# Neural-network predictions for possibly hypothetical materials (not simulated directly)

| compound | space group | method | result |
|---|---|---|---|
| NaCaI3 | Fddd | ML-r²SCAN shifted to the HSE06 gap | onset of direct absorption at 10 per μm 5.45 eV |
| Cs₂BaSnSe₄ | I4̄2m, no. 121 | ML-hybrid DFT (HSE06) | estimated least direct gap 2.96 eV |
| HoV | P4/nmm | ML-DFT (r2SCAN) | reflectance (550 nm) 52.7 % |
| Zn₂FeV₃O₈ | R3̄, no. 148 | ML-r²SCAN+U | vibrational free energy (50 K) 68.3 meV/atom |
| interface of AlₓGa₁₋ₓAs (x = 0.375) with ZnS₀.₃₇₅Se₀.₃₁₂₅Te₀.₃₁₂₅, coherently strained to (001)-oriented GaAs | - | ML-HSE06+SOC | estimated second layer's gap 2.02 eV |
| Y4ScMg5 | P4/mmm | ML-DFT (r2SCAN) | rms Fermi velocity 3.25 ×10⁵ m/s |
| SrNb₂O₄ | Pmm2, no. 25 | ML-r²SCAN shifted to the HSE06 gap | efficiency of an ideal solar cell 0.5 μm thick by direct absorption 15.3 % |
| Tl₂WCl₂F₄ | C2/m, no. 12 | ML-DFT (r2SCAN) | hole density of states mass 8.7 m_e |
| Hf2ZrPd9 | P4/mmm | ML-DFT (r2SCAN) | interband ε2 (1.25 eV) 10.8 |
| CaNiSiGe | P4/nmm, no. 129 | ML-DFT (r2SCAN) | universal anisotropy index 0.47 |
| K₂Ce₂SnO₆ | C2/m, no. 12 | ML-r²SCAN+SOC | conduction spin splitting coefficient α 0.0000 eV Å |
| ScPd₂ZrAg₂Au₂ | P4̄m2, no. 115 | ML-DFT (r2SCAN) | reflectance (550 nm) 43.3 % |